A fitted model's guesses (not simulated directly)

crystal	functional	remark	result
Rh(001)/Ga-terminated Ti$_2$GaC(0001) (211 MAX type) stack	ML-r2SCAN+rVV10	this method failed a lab check	W$_{sep}$ 4.99 J/m^2
Al(111)/monolayer SnSe$_2$ junction	ML-r2SCAN+rVV10	-	rigid work of separation 4.88 J/m^2
TiO$_2$–ZnO–Al$_2$O$_3$–Ga$_2$O$_3$ glass (59 mol% TiO$_2$, 25.4 mol% ZnO, 11.6 mol% Al$_2$O$_3$, 4 mol% Ga$_2$O$_3$)	ML-r2SCAN+rVV10	a learned potential made the glass	ΔE$_f$ -2.92 eV atom⁻¹
Al$_x$Ga$_{1-x}$As (x = 0.125)/In$_x$Al$_{1-x}$P (x = 0.25) heterojunction on ZnS(110)	ML-HSE06 + SOC	this method failed a lab check	E$_v$(first layer) - E$_v$(second layer) 0.95 eV